Na3SnCl6 in C2/c, monoclinic; ML-HSE06; predicted VBM–CBM gap: 1.51 eV
MgZnGa4Te4S4 in C2/c, monoclinic; ML-r2SCAN+rVV10; predicted VBM–CBM gap: 1.82 eV
Mo3Sr on amorphous SiO2; ML-r2SCAN (remark: a learned potential made the glass; this method failed a lab check); gate electrode EWF: 2.99 eV
a-Hf-Ge-Mg-O (cation ratio Hf:Ge:Mg = 86:8:6); ML-r2SCAN with HSE06's shift (remark: a learned potential made the glass; this method failed a lab check); predicted Tauc band gap: 5.40 eV
BaSrBi2O6 in P21; ML-r2SCAN; effective mass of electrons: 0.44 m₀
Ba3AgO2(O2)2 in P21/c; ML-r2SCAN+U+rVV10; predicted VBM–CBM gap: 0.43 eV
monolayer Bi2Te3 on Ru(10-10); ML-r2SCAN+rVV10; unrelaxed work of separation W_sep: 3.34 J/m2
YMgNi10 in Pmmm, orthorhombic; ML-r2SCAN; enthalpy of formation: -0.15 eV per atom
BaCO3 in Pnma, Ba migration by the vacancy mechanism, charge: 2, path: the easiest; ML-HSE06 on a learned potential's paths; migration barrier: 1.03 eV
I solute in Ir at 600 K; ML-r2SCAN; Gibbs free energy of grain boundary segregation: -1.80 eV
amorphous Sb9P5S77Lu9; ML-r2SCAN+rVV10 (remark: a learned potential made the glass); mass density ρm: 3.11 g cm⁻³
BaSrSi4O4N4 in P-1, triclinic; ML-r2SCAN; effective mass of electrons: 0.56 m₀
Ga(010) on top of B-terminated aluminium diboride-type YB2(0001); ML-r2SCAN+rVV10 (remark: this method failed a lab check); work of separation: 3.26 J/m2
RbK2AcSeS2 in P21/m; ML-HSE06; predicted VBM–CBM gap: 3.22 eV
Zn2GeSiN4 in I-4, Pt on Zn's site; ML-HSE06 (remark: further charges may be stable); E(+1/0) - E_VBM: 1.55 eV
Zn2AlSbSe2 in C222, orthorhombic, vacancy on the Zn sublattice; ML-HSE06 (remark: further charges may be stable); acceptor ionization energy (0/−1): 0.45 eV